These calculated values have been blurred a little, so none is exact.

We consider In for Si in plane 2 (site 1, with 1 Ti and 4 Si as neighbours) at a contact of amorphous Ti0.50Si0.50 on Si, sample 3, for which the approximate r²SCAN (VASP, relaxed, spin orbit: False) ΔΦ$_{Bn}$ is about 0.24 eV.
Q: What is the approximate r²SCAN (VASP, relaxed, k points: 4) segregation energy E$_{seg}$ from the bulk for substitutional Al on Si site 1 of plane 4, with 4 Si nearest neighbors, in sample 14 of an amorphous Ti$_{0.50}$Si$_{0.50}$ contact to Si? A: about -0.83 eV.
The conduction-band edge of In$_{0.25}$Ga$_{0.75}$As above that of GaAs$_{0.5}$Sb$_{0.5}$ that approximate HSE06 with spin–orbit coupling assigns to GaAs$_{0.5}$Sb$_{0.5}$/In$_{0.25}$Ga$_{0.75}$As on InP(001) is about -0.3 eV.
The value we adopt for the approximate r²SCAN association energy (P$_{N}$[0] + H$_{i}$[+1] → (P$_{N}$-H$_{i}$)[+1], energy cost of separating the pair) of H$_{i}$-P$_{N}$ in gallium nitride (GaN) is about -0.02 eV.
The short answer is that the approximate r²SCAN (0/-2) transition level above the valence band for V$_{In}$-Mg$_{Zn}$ in monoclinic IGZO (InGaZnO$_4$) (P2/m, ordered alloy) (remark: the host may rearrange around Mg_Zn–v_In(0); Mg_Zn–v_In(-2) can rearrange into a lower defect; Mg_Zn–v_In can rearrange into a lower defect) is -0.2 eV.
Density functional theory with approximate PBE0 puts the (+5/+4) transition level above the valence band for Al on Sc's site next to N on O's site in cubic Sc2O3 (Ia-3) (remark: Al_Sc–N_O(+5) can rearrange into a lower defect; the host may rearrange around Al_Sc–N_O(+5)) at about 1.04 eV.
